Surrogate-model predictions

## orthorhombic InGaN₂(110) [wurtzite (10-10)] with a hexagonal Ru(0001) overlayer
surrogate r2SCAN+rVV10 results
remark: this method failed a lab check: work of separation
interfacial work of separation: 2.42 J/m²

## RuAl(110) on a δ-MoN-type MoN(101̄0) substrate
surrogate r2SCAN+rVV10 results
remark: this method has passed no lab check, and failed one on pairs that react
interfacial work of separation: 3.26 J/m²

## cubic Na₂Se(111) with a tetragonal NbP(001) overlayer
surrogate r2SCAN+rVV10 results
remark: this method failed a lab check: work of separation
interfacial work of separation: 0.8 J/m²

## tetragonal SnO(001) with an orthorhombic ScSi(010) overlayer
surrogate r2SCAN+rVV10 results
remark: this method failed a lab check: work of separation
interfacial work of separation: 0.99 J/m²